Surrogate-model predictions

estimated r2SCAN+rVV10 run on RuSi(110)/RbLaSe2(10-14) interface finished: work of separation = 0.88 J/m²
estimated r2SCAN+rVV10 run on Hf3Te2(001)/PdGa(100) interface finished: work of separation = 0.73 J/m²